In Mo<sub>5</sub>MgB<sub>2</sub> the ML-estimated elastic constant C11 is 489 GPa at room temperature.